Surrogate-model predictions

Compound  Method  Remark  Work of separation [J/m²]
Pnma Sb2S3(100) on P21/m ZrSe3(001)  estimated r²SCAN+rVV10  -  0.24
Fd-3m LaRh2(110) on Cmcm ZrSi2(010)  estimated r²SCAN+rVV10  -  4.35
ScB12(110) on a CuAlS2(110) substrate  estimated r²SCAN+rVV10  this method failed a lab check: work of separation  1.99
PtCoO2(01-12) on a NdHg(111) substrate  estimated r²SCAN+rVV10  -  2.92
P-31c Ti6O(10-10) on P-6m2 ZrTe(10-11)  estimated r²SCAN+rVV10  -  2.91
TaP(103) on an Au(111) substrate  estimated r²SCAN+rVV10  -  1.79
Sc2C(01-11) on a body-centered cubic W(100) substrate  estimated r²SCAN+rVV10  -  5.11
NiSi3P4(102) on a Zr3GeO8(001) substrate  estimated r²SCAN+rVV10  -  0.83
Pt(100) on a Co2FeAl(111) substrate  estimated r²SCAN+rVV10  -  4.68
Pt2Te3(0001) on a BAs(111)B substrate  estimated r²SCAN+rVV10  this method failed a lab check: work of separation  0.4
A15 W(110) on a VFeSb(110) substrate  estimated r²SCAN+rVV10  this method failed a lab check: work of separation  4.17
TbPO4(100) on a NaHoS2(0001) substrate  estimated r²SCAN+rVV10  -  0.46